Surrogate-model predictions for real and hypothetical materials (not simulated directly)

## Ag13SbPd2Pt4 (P4/mmm)
ML-r²SCAN results
min. plasma freq.: 5.0 eV

## Hf2ZrCu14Si4Rh3 (P-3m1)
ML-r²SCAN results
min. plasma freq.: 2.8 eV

## La5Dy5Ag8 (R3m)
ML-r²SCAN results
min. plasma freq.: 2.1 eV

## C6Ge3Hf4In3Nb4Sc4 (C2/c)
ML-r²SCAN results
min. plasma freq.: 1.5 eV

## IrSc6Te2 (P-62m)
ML-r²SCAN results
min. plasma freq.: 1.5 eV

## Ni8SrZn3 (P3)
ML-r²SCAN results
min. plasma freq.: 2.5 eV

## La3Y3GaAu5 (Cmmm)
ML-r²SCAN results
min. plasma freq.: 2.7 eV

## Zr2Fe12Co5 (Pnma)
ML-r²SCAN results
min. plasma freq.: 3.0 eV

## MgRu2Ti3 (Cmcm)
ML-r²SCAN results
min. plasma freq.: 2.3 eV

## InPd6Y (P4/mmm)
ML-r²SCAN results
min. plasma freq.: 3.7 eV

## Fe7In32Pd7RhV (Pmmn)
ML-r²SCAN results
min. plasma freq.: 2.0 eV

## HfZr2AlLa (P4/mmm)
ML-r²SCAN results
min. plasma freq.: 3.2 eV

## Al4NiSc6Y3Zn6 (P4/nmm)
ML-r²SCAN results
min. plasma freq.: 1.5 eV

## AgGeLu (P-62m)
ML-r²SCAN results
min. plasma freq.: 1.1 eV

## NiV2Zr (Immm)
ML-r²SCAN results
min. plasma freq.: 2.9 eV

## Cu3LaRh4 (P4/mmm)
ML-r²SCAN results
min. plasma freq.: 2.8 eV

## BaGe3Pt (I4mm)
ML-r²SCAN results
min. plasma freq.: 3.9 eV

## Al4Ca3Si2 (C2/m)
ML-r²SCAN results
min. plasma freq.: 2.5 eV

## Fe2Pt (I4_1/amd)
ML-r²SCAN results
min. plasma freq.: 5.0 eV

## TiMg3 (P63/mmc)
ML-r²SCAN results
min. plasma freq.: 2.4 eV

## Cu2InS4Sr (I-42m)
ML-r²SCAN results
min. plasma freq.: 0.9 eV

## AuNi3P2 (Cc)
ML-r²SCAN+rVV10 results
min. plasma freq.: 2.4 eV

## GaHfSn (P6_3/mmc)
ML-r²SCAN results
min. plasma freq.: 4.7 eV

## FeGa3MgRhY2 (Pmmm)
ML-r²SCAN results
min. plasma freq.: 1.6 eV

## AlBiMnSc2 (Pmc2_1)
ML-r²SCAN+rVV10 results
min. plasma freq.: 1.1 eV

## Ca10Si5Zn (Fmm2)
ML-r²SCAN results
min. plasma freq.: 0.8 eV

## Au2HfP2 (P-3m1)
ML-r²SCAN results
min. plasma freq.: 2.9 eV

## Al3MnMo (Cmcm)
ML-r²SCAN results
min. plasma freq.: 1.7 eV

## Au2BiIn2 (Cmc2_1)
ML-r²SCAN results
min. plasma freq.: 4.2 eV

## AlCo5Pt6 (Immm)
ML-r²SCAN results
min. plasma freq.: 4.8 eV

## Mn2Pb2Pt4SSe6 (P-3m1)
ML-r²SCAN results
min. plasma freq.: 1.2 eV

## CrSiTeSe (P4mm)
ML-r²SCAN+rVV10 results
min. plasma freq.: 0.6 eV